compound; space group; system; theory; surface energy per unit area [J m⁻²]
RuAsSe; P21; (001) surface; ML-r²SCAN+rVV10; 1.29